cubic Ge6LaY (Fm-3m, cubic) by ML-DFT-r2SCAN → atomisation energy per atom 4.3 eV/atom
MgAu (Cmmm) by ML-DFT-r2SCAN → ρλ product along the least favorable axis 10 ×10⁻¹⁶ Ω m²